Task: estimate the ML-DFT-r2SCAN result for orthorhombic NiO₅Se₂ [#60] (calculated at 300 K).
Answer: lattice thermal conductivity κl in the absence of isotopic disorder 3.3 W m-1 K-1

Task: estimate the ML-r2SCAN+rVV10 result for hexagonal Nb₃Ni₃P₇Th₆ [#194].
Answer: E_form -1.25 eV atom⁻¹

Q: What does ML-r2SCAN+rVV10 give for the Pd-terminated PdCoO₂(0001) (delafossite structure)/Ba(110) interface (remark: this method failed a lab check)?
A: The work of separation is 3.61 J/m².

Q: What does ML-r2SCAN+rVV10 with HSE06 band edges give for a HfO₂(100) [Pca2₁]/orthorhombic Y₃TaO₇(100) stack?
A: The VBM of HfO₂ relative to Y₃TaO₇ is -1.53 eV.

Task: estimate the ML-r2SCAN+U result for rhombohedral F₆PdRb [#148].
Answer: hole eff. mass 13.0 m₀

Task: estimate the ML-HSE06 + SOC result for the Ga₀.₁₂₅In₀.₈₇₅As/In₀.₃₇₅Al₀.₅₆₂₅Ga₀.₀₆₂₅As₀.₇₅P₀.₂₅ heterojunction on a (001) InP substrate (remark: this method failed a lab check).
Answer: CBM of In₀.₃₇₅Al₀.₅₆₂₅Ga₀.₀₆₂₅As₀.₇₅P₀.₂₅ relative to In₀.₈₇₅Ga₀.₁₂₅As 0.87 eV

Q: What does ML-r2SCAN+rVV10 give for Pm-3n Mo3Ge(100) on P4/mcc NbTe4(100) (remark: this method failed a lab check)?
A: The work of separation is 1.97 J/m².

Task: estimate the ML-r2SCAN with hybrid band edges result for amorphous La0.7Er0.3O1.5 on Ge (remark: a learned potential made the glass; this method failed a lab check; 4f levels left out).
Answer: conduction-edge offset (La₀.₇Er₀.₃O₁.₅ minus Ge) 2.72 eV